1. Cd4SeS3 (Pmn21, orthorhombic), Se vacancy (V(Se)): ML-HSE06 (remark: further charges may be stable) (+1/0) charge transition level above the VBM 1.28 eV
2. Mg2Ge3O8 (C2/m, monoclinic), Mn replacing Mg (Mn(Mg)): ML-HSE06 (remark: further charges may be stable) (+1/0) charge transition level above the VBM 2.08 eV
3. Sr4InSi2P5 (P212121, orthorhombic), Se replacing P (Se(P)): ML-DD-RSH-CAM (remark: further charges may be stable) (+1/0) charge transition level above the VBM 1.29 eV
4. Ag6Mo10O33 (P-1), F on O's site: ML-HSE06 (remark: further charges may be stable) (+1/0) charge transition level above the VBM 2.09 eV
5. aluminium thiophosphate (P21/c, monoclinic), S vacancy (V(S)): ML-DD-RSH-CAM (remark: further charges may be stable) (+1/0) charge transition level above the VBM 1.02 eV
6. LiSi2N3 (Cmc21, orthorhombic), Zn replacing Li (Zn(Li)): ML-HSE06 (remark: further charges may be stable) (+1/0) charge transition level above the VBM 5.08 eV
7. silver orthosilicate (P42/n, tetragonal), H interstitial (H(i)): ML-r2SCAN with HSE06 band edges (remark: further charges may be stable) (+1/0) charge transition level above the VBM 1.67 eV
8. Ti2Ir2BiAs (Pm, monoclinic), Rh replacing As (Rh(As)): ML-r2SCAN with HSE06 band edges (remark: further charges may be stable) (+1/0) charge transition level above the VBM 0.20 eV